Estimated by a model fitted to DFT

| Formula | Space group | System | Method | Remark | Result |
|---|---|---|---|---|---|
| bixbyite In2O3 | Ia-3 | W on In's site next to interstitial Co | ML-HSE06 | - | complex binding energy, W_In(+3) + Co_i(+1) + e⁻ → W_In–Co_i(+3) -0.74 eV |
| w-AlN | - | As_N-As_N complex | estimated HSE06 | shallow levels aren't counted | transition level above valence band (+3/+2) 0.29 eV |
| monoclinic HfO2 | P21/c | Ca on Hf's site next to Ca on Hf's site | estimated HSE06 | - | binding energy, neutral complex from neutral partners 0.58 eV |
| monoclinic ZrO2 | - | Nb at a site normally held by Zr paired with one P atom in place of a host O atom at nearest-neighbour distance | ML-estimated HSE06 | shallow levels aren't counted | ε(-1/-2) referenced to the valence band edge 4.68 eV |
| SnO | P4/nmm | interstitial hafnium diffusion, tetragonal, charge +2 | ML-estimated HSE06 | - | diffusion barrier 1.46 eV |
| α-Al2O3 | - | O monovacancy with the P-on-Al substitution as its nearest neighbour | ML-estimated HSE06 | - | binding energy (attraction positive) for P_Al(-3) + v_O(0) → P_Al–v_O(-3) 2.64 eV |
| 2H-WSe2 | - | nearest-neighbour pair of the P-on-Se substitution and Li at a site normally held by W | ML-HSE06 | shallow levels aren't counted | 0/-1 level below the conduction band minimum 0.87 eV |
| diamond cubic Si | Fd-3m | Ag_Si-In_Si complex | ML-estimated HSE06 | shallow levels aren't counted | ε(0/-1) measured down from the conduction band edge 0.47 eV |